ML estimates for known or invented materials.

amorphous B87Cu13 oxide | ML-r2SCAN (remark: a learned potential made the glass) | static dielectric constant: 4.3